formula	space group	method	remark	result
Si(111) contacted by LaZn	-	ML-r²SCAN with HSE06 band edges	this method failed a lab check	Schottky barrier to the conduction band 0.3 eV
CoGa$_{2}$O$_{6}$Pt	Pna2$_{1}$, no. 33	ML-r²SCAN+U	-	rigidity modulus 76 GPa